Formula; Method; Remark; CBO (insulator − the semiconductor) [eV]
Ga2AsSb with an a-Zr0.9Sn0.1O2 overlayer; ML-r²SCAN with hybrid band edges; "a learned potential made the glass; this method failed a lab check"; 1.78
amorphous Dy0.6Zr0.4O1.7 on 4H-SiC; ML-r²SCAN with hybrid band edges; "a learned potential made the glass; this method failed a lab check; 4f levels left out"; 0.19
3C-SiC with an a-Ga0.7La0.3O1.29N0.14 overlayer; ML-r²SCAN with hybrid band edges; "a learned potential made the glass; this method failed a lab check"; 1.28
amorphous B0.7Hf0.3O1N0.43 on GaN; ML-r²SCAN with hybrid band edges; "a learned potential made the glass; this method failed a lab check"; 2.89
InAs with an a-TcDyO5 overlayer; ML-r²SCAN with hybrid band edges; "a learned potential made the glass; this method failed a lab check; 4f levels left out"; 1.75
amorphous Ti0.9Zn0.1O1.45 on GaN; ML-r²SCAN with hybrid band edges; "a learned potential made the glass; this method failed a lab check"; 0.58
4H-SiC with an a-Sr0.8Ho0.2O1.1 overlayer; ML-r²SCAN with hybrid band edges; "a learned potential made the glass; this method failed a lab check; 4f levels left out"; -0.64
amorphous Hf0.6Mg0.4O1.6 on GaN; ML-r²SCAN with hybrid band edges; "a learned potential made the glass; this method failed a lab check"; 1.85
amorphous P0.5Sc0.5O1.71N0.19 on GaN; ML-r²SCAN with hybrid band edges; "a learned potential made the glass; this method failed a lab check"; 3.20
GaN with an a-Mg0.6Hf0.4O1.4 overlayer; ML-r²SCAN with hybrid band edges; "a learned potential made the glass; this method failed a lab check"; 1.58
3C-SiC with an a-Mg0.6Hf0.4O1.4 overlayer; ML-r²SCAN with hybrid band edges; "a learned potential made the glass; this method failed a lab check"; 2.78
amorphous Ge0.6Hf0.4O2 on SiGe; ML-r²SCAN with hybrid band edges; "a learned potential made the glass; this method failed a lab check"; 1.29